All values below are estimates from a machine-learned model of what the named method would give, not calculations or measurements. Some random noise has been added.

Question: For interstitial Au next to interstitial Au in diamond-cubic Ge (Fd-3m), what is the binding energy (positive if they attract) (between neutral defects) in estimated HSE06? Answer: 1.8 eV.
Here the E_bind (isolated defects minus complex) for neutral defects for Au on Si's site next to interstitial C in zinc-blende SiGe (F-43m, an ordered alloy) is given by estimated HSE06 as 0.8 eV.
With exchange and correlation described by estimated HSE06, the sequential binding energy (energy with which the preformed neutral cluster holds one further neutral interstitial) for diamond-cubic Ge (Fd-3m) containing the O_i defect attached to a dopant-vacancy complex of composition B4V is 2.40 eV.
As for the Au-Al pair (Auᵢ–Al_Ge) in zinc-blende GeSi (alloy in an ordered configuration), the binding energy (neutral defects, positive if bound) with estimated HSE06 comes out at 1.1 eV.
For a system consisting of Co on Ge's site next to O on Si's site in zinc-blende SiGe (F-43m, an ordered alloy), the estimated HSE06 binding energy (positive if they attract) (between neutral defects) is 1.8 eV.
For reference, the estimated HSE06 interstitial binding energy (relative to the existing neutral cluster and a distant neutral interstitial, positive if bound) for a single O interstitial trapped by the B2V cluster in Ge is 3.3 eV.
Note that the estimated HSE06 complex binding energy (neutral defects, isolated defects minus complex) for Cl on Ge's site next to Cr on Ge's site in diamond-cubic Ge (Fd-3m) is 1.62 eV.
For a single GeAs3V defect in Si, we find the estimated HSE06 total binding energy (energy released on assembling the neutral cluster from isolated neutral defects) to be 5.9 eV.
In the case of a complex of a H interstitial defect and a Na interstitial defect in Ge, the binding energy (positive if they attract) (between neutral defects) from estimated HSE06 is 0.9 eV.
The table lists the estimated HSE06 pair binding energy (energy cost of separating the pair) for neutral pair from neutral constituents for a defect pair of Fe at an interstitial site and Sn at a substitutional site (Fe(i)–Sn(Si)) in elemental silicon-I as 0.1 eV.
Checked the estimated HSE06 E_bind (neutral defects, positive = bound) for Sn on Ge's site next to interstitial Ag in diamond-cubic Ge (Fd-3m) and got about -0.1 eV.
Estimated HSE06 predicts the pairing energy (neutral pair from neutral constituents, isolated defects minus complex) for a Se–W defect pair (Se_Si–W_Si) in diamond cubic Si (Fd-3m, #227) to be 2.00 eV.
Next is interstitial Ag bound to a monovacancy with two Bi substituted in its first shell in diamond cubic elemental silicon (Fd-3m, No. 227), where estimated HSE06 puts the attachment energy (one extra neutral interstitial joining a neutral cluster, positive if bound) at 2.94 eV.
